Output of a DFT surrogate for materials that may not exist (not simulated directly).

(AsH4)Cl·3HF (space group R3) by ML-hybrid DFT (HSE06) → predicted bandgap 6.19 eV
HoCr2O5 (space group P1) by ML-hybrid DFT (HSE06) (remark: 4f levels left out) → predicted bandgap 1.62 eV
Fr2AgSbI6 (space group No. 225) by ML-hybrid DFT (HSE06) → predicted bandgap 1.10 eV
NaCoAs (space group No. 129) by ML-hybrid DFT (HSE06) → predicted bandgap 0.00 eV
NaHS2O7 (space group P21/c) by ML-hybrid DFT (HSE06) → predicted bandgap 7.74 eV
GaVF6 (space group No. 148) by ML-hybrid DFT (HSE06) → predicted bandgap 3.68 eV
BaTiCr2CuS6 (space group No. 25) by ML-G0W0 with spin-orbit coupling → predicted bandgap 1.09 eV
C14H14BrNO4 (space group No. 4) by ML-hybrid DFT (HSE06) → predicted bandgap 4.12 eV
Ca7Si5Ag5Sb9 (space group No. 201) by ML-hybrid DFT (HSE06) → predicted bandgap 0.79 eV
C16H11AgF2N3O2Sb (space group P-1) by ML-hybrid DFT (HSE06) → predicted bandgap 2.91 eV
La3ZnAlO7 (space group No. 173) by ML-hybrid DFT (HSE06) → predicted bandgap 5.07 eV
Mg5Cd6Ge2As4N6 (space group No. 164) by ML-hybrid DFT (HSE06) → predicted bandgap 0.04 eV
trirutile LiV2F6 by ML-hybrid DFT (HSE06) → predicted bandgap 0.04 eV
Tl3SnF7 (space group C2) by ML-DD-r2SCANH → predicted bandgap 5.88 eV
La3SmCr4O12 (space group Pm) by ML-hybrid DFT (HSE06) (remark: 4f levels left out) → predicted bandgap 4.37 eV
Ti4GeC2S (space group No. 19) by ML-hybrid DFT (HSE06) → predicted bandgap 0.00 eV
RuWO5 (space group No. 9) by ML-hybrid DFT (HSE06) → predicted bandgap 1.24 eV
Tl2Zn5SeSO4 (space group P4/nmm) by ML-hybrid DFT (HSE06) → predicted bandgap 1.89 eV
TlKTeF6 (space group I41/acd) by ML-hybrid DFT (HSE06) → predicted bandgap 5.37 eV
Ra3Sn2O5S2 (space group No. 139) by ML-DD-r2SCANH with spin-orbit coupling → predicted bandgap 1.92 eV
C4H6CoN14 (space group No. 2) by ML-GW (G0W0@r2SCAN) → predicted bandgap 3.24 eV
MgSb3Cl4F13 (space group No. 2) by ML-hybrid DFT (HSE06) → predicted bandgap 4.53 eV
K2HoWO4(PO4) (space group No. 73) by ML-GW (G0W0@r2SCAN) (remark: 4f levels left out) → predicted bandgap 7.82 eV
LaCr3Ti4O12 (space group Im-3) by ML-hybrid DFT (HSE06) → predicted bandgap 0.00 eV